Estimated by a model fitted to DFT

compound & symmetry & case & theory & result \\
\hline
C & - & Cd interstitial [+2], diamond-cubic & ML-predicted r2SCAN & diffusion barrier 2.4 eV \\
Al2O3 & C2/m & interstitial Co atom in the +2 charge state, θ-phase & estimated r2SCAN & migration barrier 0.47 eV \\
zinc-blende CdTe & - & -2 state of Sr_Cd bound to a nearest-neighbour Cd vacancy & ML-estimated r2SCAN & kinetic barrier to long-range diffusion 1.45 eV \\
SiC & P63mc & interstitial Mn diffusion, 4H, charge +3 & surrogate r2SCAN & migration barrier 2.79 eV \\